Surrogate-model predictions for materials that may not exist (not first-principles results).

mullite-type Al5O6(BO3), (110) surface by ML-r2SCAN → filled surface-state level above Ev 1.93 eV
cubic FeCo (110) on a cubic ZrRu (110) substrate by ML-r2SCAN+rVV10 → d_min (film–substrate) 2.56 angstrom
tetragonal Sr10Gd4O3 [No. 139] by ML-r2SCAN+rVV10 → interband contribution to ε2 at 1 eV 20.0
tetragonal Sc3Au2Sn [No. 123] by ML-r2SCAN → reflectivity at 650 nm 50.7 %